compound  symmetry  functional  largest energy harvesting figure of merit e31,f²/ε [GPa]
bismuth manganese indium telluride (BiMnInTe3)  Cm, #8  ML-r2SCAN+rVV10 and PBEsol+U  0.74
Mg2Zn7Cu6Sn3Se6S12  Pc, #7  ML-r²SCAN  0.35